amorphous As22Ga7S56Se15 by ML-r2SCAN+D3 (remark: a learned potential made the glass) -> predicted bandgap energy with band tails omitted 1.7 eV
glassy Si33.3La2.1O54.3N10.3 by ML-hybrid DFT (HSE06) (remark: a learned potential made the glass) -> predicted Eg (with band tails) 4.8 eV